Surrogate-model predictions

[ML-predicted DFT-HSE06] 4H-carborundum, F–Sn complex (F_i–Sn_Si): pair binding energy for E_F = E_v + E_g/2 (positive if bound) = 0.19 eV
[ML-estimated DFT-HSE06] α-Al2O3 (R-3c), vacancy of Al next to interstitial O: pair binding energy for (V_Al–O_i)^{-3} formed from V_Al^{-3} + O_i^{0} (positive if bound) = 0.81 eV
[surrogate DFT-HSE06] quartz (silicon(IV) oxide) (P3221, No. 154), Nb–Ga complex (Nb_Si–Ga_Si): pair binding energy for (Ga_Si–Nb_Si)^{0} formed from Ga_Si^{-1} + Nb_Si^{+1} (positive if bound) = 1.2 eV
[estimated DFT-HSE06] zincblende gallium monoarsenide (F-43m, No. 216), Na–Se complex (Na_i–Se_As) (remark: shallow levels aren't counted): transition level ε(+2/0) measured from the VBM = 1.18 eV
[ML-predicted DFT-r2SCAN] anatase titanium(IV) oxide (I41/amd, No. 141), migration of the F interstitial, +1 charge state: migration barrier = 1.57 eV
[ML-DFT-HSE06] beta-Ga2O3 (C2/m), Mn on Ga's site next to interstitial Fe: pair binding energy for (Mn_Ga–Fe_i)^{0} formed from Mn_Ga^{-1} + Fe_i^{+1} (positive if bound) = 0.73 eV
[ML-estimated DFT-HSE06] diamond cubic Si (Fd-3m), As on Si's site next to Ge on Si's site: pair binding energy for (As_Si–Ge_Si)^{+1} formed from As_Si^{+1} + Ge_Si^{0} (positive if bound) = -0.01 eV
[ML-predicted DFT-HSE06] monoclinic hafnium(IV) oxide (P21/c, No. 14), Ni–Li complex (Ni_i–Li_i): pair binding energy for (Li_i–Ni_i)^{+1} formed from Li_i^{+1} + Ni_i^{0} (positive if bound) = 0.21 eV
[estimated DFT-HSE06] monoclinic HfZrO4 (hafnium zirconate) (Pc, No. 7), S–Mg complex (S_O–Mg_Zr), alloy with ordered site occupancy (remark: shallow levels aren't counted): transition level ε(0/−2) measured from the VBM = 2.64 eV
[ML-estimated DFT-HSE06] diamond (carbon), Cl–B complex (Cl_i–B_C) (remark: shallow levels aren't counted): transition level ε(0/−1) measured from the VBM = 4.29 eV
[estimated DFT-HSE06] 2H-moly disulfide, Li–N complex (Li_i–N_S): pair binding energy for (N_S–Li_i)^{0} formed from N_S^{-1} + Li_i^{+1} (positive if bound) = 0.88 eV
[ML-DFT-HSE06] bromellite (beryllium monoxide), Na–vacancy complex (Na_i–V_Be): pair binding energy for (V_Be–Na_i)^{-1} formed from V_Be^{-2} + Na_i^{+1} (positive if bound) = 3.01 eV